Properties predicted by machine learning for possibly hypothetical materials

Calculations on a dilute W dopant in fcc Ag with ML-r2SCAN yield a solution energy relative to the elemental solute of 3.4 eV.
With ML-r2SCAN, we obtain for MgMn2Sn intermetallic (P4/mmm) an E_form of 0.0 eV per atom.